Surrogate-model predictions for known or invented materials:

Calculations on Ba2Si3CuGa4 [P-4m2] with ML-r2SCAN yield a SOC-corrected formation energy of -0.4 eV atom⁻¹.
Calculations on Sb4NiO8 [P1] with ML-r2SCAN yield a mean acoustic wave velocity of 2.6 km s⁻¹.